Machine-learning estimates, not calculations

| compound | theory | remark | interfacial work of separation [J/m2] |
|---|---|---|---|
| WC-type MoP(10$\bar{1}$0)/cubic Ca$_3$BiN(110) junction | ML-r²SCAN+rVV10 | this method failed a lab check: work of separation | 1.29 |
| L10 NbIr(110)/hexagonal AlB$_2$(10$\bar{1}$1) junction | ML-r²SCAN+rVV10 | - | 4.57 |
| P21/m Ta2Se3(10-1) on Fm-3m Al(100) | ML-r²SCAN+rVV10 | - | 0.66 |
| hexagonal Hf(10$\bar{1}$0)/C15 YRh$_2$(110) junction | ML-r²SCAN+rVV10 | - | 4.53 |
| tetragonal Ba$_2$CaWO$_6$(110)/cubic RbGeI$_3$(100) junction | ML-r²SCAN+rVV10 | - | 0.86 |
| fcc Au(100)/tetragonal SnO$_2$(101) junction | ML-r²SCAN+rVV10 | this method failed a lab check: work of separation | 1.17 |
| cubic Nb$_3$Sn(100)/cubic GaN(110) junction | ML-r²SCAN+rVV10 | this method failed a lab check: work of separation | 2.62 |
| orthorhombic MoP$_2$(111)/rhombohedral RbTmS$_2$(10$\bar{1}$4) junction | ML-r²SCAN+rVV10 | this method failed a lab check: work of separation | 0.91 |
| cubic ScAs(100)/orthorhombic Bi$_2$SiO$_5$(100) junction | ML-r²SCAN+rVV10 | this method failed a lab check: work of separation | 1.73 |
| bcc W(100)/rhombohedral PtTe(0001) junction | ML-r²SCAN+rVV10 | - | 2.48 |
| L12 VIr$_3$(111)/fcc Ag(111) junction | ML-r²SCAN+rVV10 | - | 2.96 |
| Y(0001) on NaF(110) (rock salt structure) | ML-r²SCAN+rVV10 | this method failed a lab check: a work of adhesion's change between two substrates | 0.87 |
| tetragonal Zr$_3$Te(110)/A15 Nb$_3$Te(100) junction | ML-r²SCAN+rVV10 | - | 3.63 |
| Ce(001) on Li2O(110) (antifluorite structure) | ML-r²SCAN+rVV10 | this method failed a lab check: a work of adhesion's change between two substrates | 1.16 |
| NaTl-type LiGa(110)/CsCl-type SmRh(111) junction | ML-r²SCAN+rVV10 | - | 2.38 |
| P63/mmc PtSn(10-10) on P63/mmc Er(10-10) | ML-r²SCAN+rVV10 | - | 3.18 |
| hexagonal Tc(0001)/α-Ti$_3$AlC$_2$(0001) junction | ML-r²SCAN+rVV10 | - | 5.07 |
| tetragonal TiSb$_2$(110)/L12 HfIr$_3$(111) junction | ML-r²SCAN+rVV10 | - | 3.51 |
| Pnma Cr3C(011) on Cmcm HfSi2(010) | ML-r²SCAN+rVV10 | - | 4.27 |
| Fm-3m Al(111) on Fm-3m HfN(100) | ML-r²SCAN+rVV10 | - | 1.84 |
| hexagonal WB$_2$(0001)/hexagonal Sc$_5$Si$_3$(0001) junction | ML-r²SCAN+rVV10 | - | 4.15 |
| cubic TaIr$_3$(100)/hexagonal Hf$_5$Ge$_3$(10$\bar{1}$0) junction | ML-r²SCAN+rVV10 | - | 5.67 |
| orthorhombic BaAg$_2$(121)/cubic CsH(110) junction | ML-r²SCAN+rVV10 | this method failed a lab check: work of separation | 0.64 |
| cubic SiGe(110)/orthorhombic CaZrO$_3$(001) junction | ML-r²SCAN+rVV10 | - | 1.79 |
| Ir(111) in contact with GaPO$_4$(01$\bar{1}$2) (berlinite structure) | ML-r²SCAN+rVV10 | this method failed a lab check: a work of adhesion's change between two substrates | 1.03 |
| Im-3m Li(110) on P63mc MoN(10-11) | ML-r²SCAN+rVV10 | - | 2.46 |
| fcc Ni(111)/half-Heusler YNiSb(110) junction | ML-r²SCAN+rVV10 | this method failed a lab check: work of separation | 2.83 |
| P2/c MgWO4(010) on Pm-3m TlCl(100) | ML-r²SCAN+rVV10 | - | 0.18 |
| tetragonal MnAl(001)/fcc Pt(110) junction | ML-r²SCAN+rVV10 | - | 5.46 |
| β-Ta$_2$N(11$\bar{2}$$\bar{1}$)/cubic TmAu(100) junction | ML-r²SCAN+rVV10 | - | 3.23 |
| Cmce Ga(111) on P63/mmc AuSn(0001) | ML-r²SCAN+rVV10 | - | 1.98 |
| Pnma Cr3C2(100) on Pnma LaLuO3(100) | ML-r²SCAN+rVV10 | this method failed a lab check: work of separation | 2.12 |